Rough figures, taken from calculations and perturbed at random

According to approximate HSE06, a complex of nitrogen replacing an oxygen atom and a vacancy on the oxygen site in HfSiO4 [I41/amd] (remark: the host may rearrange around N_O–v_O(+6); N_O–v_O(+6) may not be converged) has a (+6/+3) level measured from the valence band maximum of 0.49 eV.

According to approximate HSE06, the Cl_C-Sc_Si complex in 4H-SiC has a binding energy (positive if they attract) (Cl_C(-1) + Sc_Si(-1) → Cl_C–Sc_Si(-2)) of 0.51 eV.

According to approximate HSE06, the N_P-V_Ga complex in zinc-blende GaP (remark: N_P–v_Ga can rearrange into a lower defect; v_Ga can rearrange into a lower defect) has a binding energy (positive if they attract) (N_P(0) + v_Ga(-2) → N_P–v_Ga(-2)) of 0.25 eV.

According to approximate HSE06, a P atom occupying a Se site beside Mo on the W site in bulk 2H-WSe2 has a pair binding energy (Mo_W(0) + P_Se(-1) → Mo_W–P_Se(-1)) of 0.09 eV.

According to approximate HSE06, a complex of the Ga-on-Zr substitution and one F atom in an interstitial position at nearest-neighbour separation in baddeleyite (ZrO2) (remark: the host may rearrange around F_i(0); F_i can rearrange into a lower defect) has a E_B (neutral) of 2.48 eV.

According to approximate HSE06, N on the P site paired with a H interstitial in zinc-blende InP has a E_B (neutral) of 1.07 eV.

At the approximate HSE06 level, the Na_Cd-P_Te pair in zinc-blende CdTe [F-43m] (remark: the host may rearrange around Na_Cd–P_Te(+2); the host may rearrange around P_Te(+1)) shows a pair binding energy (Na_Cd(-1) + P_Te(+1) + 2 h⁺ → Na_Cd–P_Te(+2)) of 1.22 eV.

According to approximate HSE06, gallium on the aluminum site next to yttrium replacing an aluminum atom in 2H-AlN has a binding energy for Ga_Al(0) + Y_Al(+1) → Ga_Al–Y_Al(+1) of 0.01 eV.

According to approximate HSE06, an extra, interstitial N atom paired with an extra, interstitial N atom in Si-I has a binding energy (positive if they attract) (Fermi level at the valence band's top) of 2.75 eV.

At the approximate HSE06 level, substitutional Sn on the Ga site in the first coordination shell of a vacant O site in β-Ga2O3 (remark: at or just beyond a band edge in HSE06) shows an energy of the +1/-1 transition above the valence band top of 3.8 eV.

At the approximate HSE06 level, interstitial H directly beside the Ga_Sn substitutional defect in rutile SnO2 [P42/mnm] shows a thermodynamic +1/0 level above the valence band of 1.01 eV.

At the approximate r2SCAN level, interstitially diffusing Ta in the +5 charge state in ZnO (wurtzite) (remark: In r2SCAN a form with the displaced host atom further from the guest, or the host further rearranged, lies up to 0.8 eV below the lowest compact form) shows a migration barrier (within the (0 0 1) plane) of 0.93 eV.

At the approximate HSE06 level, a silicon atom occupying an aluminum site paired with a V_O vacancy in rhombohedral LaAlO3 shows a +2/+1 charge-state transition energy above the VBM of 3.97 eV.

According to approximate HSE06, Na on the Sr sublattice with the V_Sr defect as its nearest neighbour in tetragonal SrTiO3 (remark: sensitive to the host's soft mode; the perfect host can distort, which the reference lacks) has a charge-conserving binding energy for Na_Sr(-1) + v_Sr(-2) → Na_Sr–v_Sr(-3) of -0.32 eV.

At the approximate HSE06 level, Be in place of one Ga atom paired with a V_As vacancy in zinc-blende GaAs [F-43m] (remark: the host may rearrange around Be_Ga–v_As(-2); v_As can rearrange into a lower defect) shows a stabilization energy of the pair in Be_Ga(-1) + v_As(-1) → Be_Ga–v_As(-2) of -0.31 eV.

At the approximate r2SCAN level, platinum migration by the interstitial mechanism in La2O3 [P-3m1] (hexagonal, charge +2) shows a migration barrier (within the (0 0 1) plane) of 1.64 eV.

At the approximate HSE06 level, a complex of a Be_B substitution and beryllium substituting for boron in cubic BN shows a transition level above valence band (-1/-2) of 1.77 eV.

At the approximate HSE06 level, Na on Mg's site next to a vacancy of Mg in MgO [Fm-3m] shows a neutral complex dissociation energy of 0.94 eV.

At the approximate r2SCAN level, B migration by the vacancy mechanism in CoSi2 [Fm-3m] (fluorite-type, on Si's site, paired with a vacancy of Si) shows a kinetic barrier to long-range diffusion (in all three dimensions) of 1.52 eV.

According to approximate HSE06, Sn on Ga's site next to interstitial H in wurtzite GaN [P63mc] has a binding energy (positive if they attract) (Fermi level at the valence band's top) of -0.61 eV.

At the approximate HSE06 level, a complex of a Ca atom occupying a Hf site and Sc in place of one Hf atom in monoclinic HfO2 [P21/c] (remark: the host may rearrange around Ca_Hf–Sc_Hf(0); the host may rearrange around Ca_Hf(0); the host may rearrange around Sc_Hf(+1)) shows a binding energy (positive if they attract) (Fermi level at the host's own trapped hole's level) of 0.89 eV.

According to approximate HSE06, N substituting for O in alpha-Al2O3 has a ε(0/-1) referenced to the valence band edge of 2.99 eV.

At the approximate HSE06 level, F on O's site next to Mg on Ti's site in anatase TiO2 (remark: the host may rearrange around F_O–Mg_Ti(+1)) shows a position of the +1/-1 level above the VBM of 1.4 eV.

According to approximate HSE06, the Ge_Si-Ge_Si complex in β-Si3N4 (remark: Ge_Si–Ge_Si(-4) has rearranged away from the named sites; Ge_Si–Ge_Si(-4) may not be converged; some electrons of Ge_Si–Ge_Si(-4) may be the host's own) has a -2/-4 level, VBM-referenced of 5.64 eV.